crystal & space group & case & method & remark & result \\
\hline
two-layer NbCoTe$_{4}$ & - & - & ML-r2SCAN+rVV10 & this method failed a lab check & work of separation W$_{sep}$ 0.365 J m-2 \\
Ta & Pm-3n & dilute Ag solute & ML-r²SCAN & - & enthalpy of solution from the pure element 0.69 eV \\
BaCr$_{2}$O$_{2}$(PO$_{4}$)$_{2}$ & P1, No. 1 & - & ML-r2SCAN+U & - & rigidity modulus 48.4 GPa \\
amorphous Ga$_{0.61}$Y$_{0.31}$Hf$_{0.08}$O$_{1.54}$ & - & - & ML-r2SCAN+rVV10 & a learned potential made the glass & material density 5.63 g/cc \\
CsCaInS3 & Pnma & - & ML-r²SCAN & - & electronic contribution to the dielectric constant 4.26 \\
Nd$_{2}$Pt$_{8}$B & Pm, No. 6 & - & ML-r²SCAN & - & intrinsic resistivity at 300 K 45.2 μΩ-cm \\
P21/m TaSe3(001) on P4/mmm Rb2PdBr4(001) & - & - & ML-r2SCAN+rVV10 with HSE06 band edges & this method failed a lab check & barrier height Φ$_{Bn}$ 1.94 eV \\
Pd$_{3}$SnF$_{8}$ & C222, No. 21 & - & ML-HSE & - & predicted energy band gap 2.15 eV \\
PtNb$_{2}$Zn$_{3}$ (0 0 1) & P4/mmm, No. 123 & - & ML-r²SCAN & - & workfunction 4.18 eV \\
Pd(001)–antifluorite-structured Li$_{2}$O(111) interface & - & - & ML-r2SCAN+rVV10 & this method failed a lab check & W$_{sep}$ 0.96 J m-2 \\
Mg$_{2}$Sb (1 3 1) & C2/m, No. 12 & - & ML-r²SCAN & - & surface energy σ 0.42 J m-2 \\
hexagonal GaN(10-10)/orthorhombic CsO(010) stack & - & - & ML-r2SCAN+rVV10 & this method failed a lab check & W$_{sep}$ 1.02 J m-2 \\
Tl$_{2}$ScSbTe$_{4}$ & R3m, No. 160 & V$_{\mathrm{Te}}^{0}$, tellurium-rich environment & ML-r2SCAN+rVV10 & - & E$_{f}$ 1.94 eV \\
Co$_{6}$AlGe & Fm-3m, No. 225 & - & ML-r²SCAN & - & predicted energy band gap 0.00 eV \\
Li3TlGa2O6 & Pmc21 & - & ML-r²SCAN & - & rigidity modulus 42.5 GPa \\
film of a-B$_{2}$O$_{3}$ on Si & - & - & ML-r2SCAN with hybrid band edges & a learned potential made the glass; this method failed a lab check & ΔE$_{c}$ (insulator minus the semiconductor) 3.71 eV \\
β-Al0.25In0.25Ga1.5O3/β-Al1.25In0.5Ga0.25O3 on β-In0.25Ga1.75O3(010) & - & - & an ML model of a dielectric-dependent hybrid with spin–orbit coupling & this method failed a lab check & ΔE$_{c}$ (second layer relative to the first layer) 0.44 eV \\
Zr2MnNi3Sb3 & Imm2 & - & ML-r²SCAN & - & intrinsic resistivity at 300 K 70 μΩ-cm \\
amorphous Ta$_{0.54}$Ba$_{0.22}$Si$_{0.13}$La$_{0.11}$O$_{2}$ & - & - & ML-r2SCAN with HSE06's shift & a learned potential made the glass; this method failed a lab check & predicted Tauc gap 5.04 eV \\
Ti$_{8}$AlGa$_{3}$O$_{22}$ & P1, No. 1 & T = 300 K & ML-r²SCAN & - & lattice contribution to thermal conductivity in the isotopically pure limit 5.0 W/m·K \\
Ba$_{24}$Zr$_{5}$RuO$_{36}$ & P-3, No. 147 & - & ML-r²SCAN & - & ΔH$_{f}$ -3.00 eV per atom \\
Sr$_{3}$YbRhO$_{6}$ (10-17) & R-3c, No. 167 & from the bulk band edges & ML-r²SCAN & - & ionization energy 3.14 eV \\
Fm-3m SrS(100) on F-43m GaAs(111)A, fit 2 & - & - & ML-r2SCAN+rVV10 with HSE06 band edges & - & ΔE$_{v}$ (film relative to the substrate) -2.02 eV \\
RhGa$_{4}$Te$_{3}$ (3 0 1) & I4/mmm, No. 139 & - & ML-r2SCAN+rVV10 & - & surface energy σ 0.48 J m-2 \\